Estimated by a model fitted to DFT

{"formula": "P21/m Ir4Si5(001) grown on R-3m PdCoO2(01-12)", "xc": "ML-r²SCAN+rVV10", "W_sep [J/m2]": 2.9}
{"formula": "I4/mmm BaO2(001) grown on Pcca BiGaO3(001)", "xc": "ML-r²SCAN+rVV10", "W_sep [J/m2]": 0.6}
{"formula": "Fm-3m TiN(100) on R-3m SrCeN2(10-14)", "xc": "ML-r²SCAN+rVV10", "remark": "this method failed a lab check: work of separation", "W_sep [J/m2]": 1.2}
{"formula": "P6422 TaSi2(10-11) grown on Pm-3m CoGa(111)", "xc": "ML-r²SCAN+rVV10", "W_sep [J/m2]": 4.4}
{"formula": "P63/m AcCl3(10-10) grown on F-43m GaP(111)B", "xc": "ML-r²SCAN+rVV10", "W_sep [J/m2]": 0.2}
{"formula": "R-3c NdAlO3(11-20) grown on F-43m ScNiBi(110)", "xc": "ML-r²SCAN+rVV10", "W_sep [J/m2]": 1.4}
{"formula": "Cmcm SrSn(010) grown on C2/m Nb2Se(001)", "xc": "ML-r²SCAN+rVV10", "W_sep [J/m2]": 0.9}
{"formula": "Pm-3m LaPb3(110) grown on Fm-3m Rh(111)", "xc": "ML-r²SCAN+rVV10", "W_sep [J/m2]": 2.9}
{"formula": "P63/mmc Be(10-10) grown on Fm-3m LaBi(100)", "xc": "ML-r²SCAN+rVV10", "W_sep [J/m2]": 1.4}
{"formula": "C2/m MgV2O6(001) grown on C2/c Y2GeO5(20-1)", "xc": "ML-r²SCAN+rVV10", "W_sep [J/m2]": 1.1}
{"formula": "C2/m Ni3Sn4(001) on Ibam SiSe2(110)", "xc": "ML-r²SCAN+rVV10", "remark": "this method failed a lab check: work of separation", "W_sep [J/m2]": 0.4}
{"formula": "P63/mcm Mn5Ge3(10-10) grown on Pm-3m LaPb3(100)", "xc": "ML-r²SCAN+rVV10", "W_sep [J/m2]": 1.7}
{"formula": "P-3m1 Ti2O(10-10) grown on I-42d AgAlTe2(101)", "xc": "ML-r²SCAN+rVV10", "remark": "this method failed a lab check: work of separation", "W_sep [J/m2]": 2.5}
{"formula": "Fm-3m Cs2ZrCl6(110) on P21/c La2SiO5(100)", "xc": "ML-r²SCAN+rVV10", "W_sep [J/m2]": 0.3}
{"formula": "I4/mmm La2BiO2(101) grown on R-3m KSmS2(0001)", "xc": "ML-r²SCAN+rVV10", "remark": "this method failed a lab check: work of separation", "W_sep [J/m2]": 0.7}
{"formula": "Sb(0001)/zircon-type YVO4(110) stack", "xc": "ML-r²SCAN+rVV10", "remark": "this method failed a lab check: a work of adhesion's change between two substrates", "W_sep [J/m2]": 0.3}